BeH3O5P in Pna2_1, phosphorus-site vacancy, defect formation energy minimized over growth conditions
functional: ML-r²SCAN with HSE06 band edges
remark: further charges may be stable
formation energy with the Fermi level at midgap: 4.99 eV

O20Sn3Ti7 in Cmmm, substitutional cobalt impurity at the tin site
functional: an ML model of the study of a defect (r²SCAN, against HSE06's band edges)
remark: further charges may be stable
energy of formation of the defect with the Fermi energy at the gap centre, in the growth limit that favours it: 0.74 eV

Y3LaO6 in R-3, interstitial La, in the growth that favours it most
functional: ML-r²SCAN with HSE06 band edges
remark: further charges may be stable
formation energy with the Fermi level at midgap: -0.09 eV

As3InSi in P1, substitutional selenium impurity at the arsenic site, defect formation energy minimized over growth conditions
functional: ML-r²SCAN with HSE06 band edges
remark: further charges may be stable
formation energy with the Fermi level at midgap: 0.59 eV

TlSc2PS2 in P-3m1, Tl vacancy, in the growth that favours it most
functional: ML-r²SCAN with HSE06 band edges
remark: further charges may be stable
formation energy with the Fermi level at midgap: -0.26 eV

Al2GeSb2Se4S2 in R3m, interstitial Se, in the growth that favours it most
functional: ML-r²SCAN+rVV10 with HSE06 band edges
remark: further charges may be stable
formation energy with the Fermi level at midgap: 1.61 eV

O4SbY in P2/c, substitutional indium impurity at the yttrium site
functional: an ML model of the study of a defect (r²SCAN, against HSE06's band edges, with one trapped carrier's self-interaction removed)
remark: further charges may be stable
energy of formation of the defect with the Fermi energy at the gap centre, in the growth limit that favours it: 0.66 eV

GaAlSb2 in P-4m2, interstitial Fe, in the growth that favours it most
functional: ML-r²SCAN+rVV10 with HSE06 band edges
remark: further charges may be stable
formation energy with the Fermi level at midgap: 2.17 eV

AsAuO4 in Cc, gold-site vacancy, defect formation energy minimized over growth conditions
functional: ML-r²SCAN with HSE06 band edges
remark: further charges may be stable
formation energy with the Fermi level at midgap: 4.16 eV

Ga4As3P in P-43m, interstitial H
functional: an ML model of the study of a defect (r²SCAN+rVV10, against HSE06's band edges)
remark: further charges may be stable
energy of formation of the defect with the Fermi energy at the gap centre, in the growth limit that favours it: 2.20 eV

AlN in P42/mnm, Si on Al's site, in the growth that favours it most
functional: ML-r²SCAN with HSE06 band edges
remark: further charges may be stable
formation energy with the Fermi level at midgap: -0.41 eV

Ag2CdGeTe4 in I-4, hydrogen interstitial
functional: an ML model of the study of a defect (r²SCAN+rVV10, against HSE06's band edges)
remark: further charges may be stable
energy of formation of the defect with the Fermi energy at the gap centre, in the growth limit that favours it: 1.61 eV

AlCu2InS3Se in P1, substitutional magnesium impurity at the aluminum site
functional: an ML model of the study of a defect (r²SCAN, against HSE06's band edges)
remark: further charges may be stable
energy of formation of the defect with the Fermi energy at the gap centre, in the growth limit that favours it: 0.29 eV

CuSbSe2 (copper antimony diselenide) in Pnma, substitutional tin impurity at the antimony site, defect formation energy minimized over growth conditions
functional: ML-r²SCAN+rVV10 with HSE06 band edges
remark: further charges may be stable
formation energy with the Fermi level at midgap: 0.20 eV

Se4SnZn2 in I-4, substitutional germanium impurity at the tin site, defect formation energy minimized over growth conditions
functional: ML-r²SCAN+rVV10 with HSE06 band edges
remark: further charges may be stable
formation energy with the Fermi level at midgap: 0.05 eV

AgBiI4 (silver bismuth tetraiodide) in P4_122, hydrogen interstitial
functional: an ML model of the study of a defect (r²SCAN+rVV10, against HSE06's band edges)
remark: further charges may be stable
energy of formation of the defect with the Fermi energy at the gap centre, in the growth limit that favours it: 1.84 eV